# Estimates from a network trained on simulations (not simulated directly)

ML-r²SCAN run on Mg₂Cu₃Zn(101̄1) slab [P6₃/mmc, No. 194] finished: work function = 3.81 eV
ML-r²SCAN run on Ti₄SiBi₂(101) slab [I4/mcm, No. 140] finished: work function = 4.05 eV
ML-r²SCAN run on Ti₈N₇(511̄) slab [C2/m, No. 12] finished: work function = 2.88 eV
ML-r²SCAN run on Ni₃Cu₂Ge(100) slab [Cmmm, No. 65] finished: work function = 4.78 eV